Approximate values: calculated results with some random noise added.

Turning to the F interstitial paired with an As atom occupying a Si lattice site in low quartz (silicon(IV) oxide), the approximate HSE06 metastable (0/−1) charge transition level below the CBM amounts to 2.49 eV.
As for F-43m ZnSe(110) on P63/mmc WS2(0001), the conduction band lineup (ZnSe measured from WS2) with approximate r²SCAN+rVV10 with HSE06 band edges comes out at -0.7 eV.
If approximate HSE06+SOC is used for Mg0.375Zn0.625O/Cd0.1875Zn0.8125O on Mg0.0625Zn0.9375O(10−10) (remark: this method failed a lab check: barrier for holes), the resulting valence band lineup (Mg0.375Zn0.625O measured from Cd0.1875Zn0.8125O) is about -0.70 eV.
For a system consisting of Fe in place of Al or Ga at the interface of AlN on GaN(0001) (2.85×10¹⁴ per cm²), the approximate r2SCAN relative energy for Ga-site substitution in the 5th GaN atomic layer (main interface site taken as zero) is 0.08 eV.
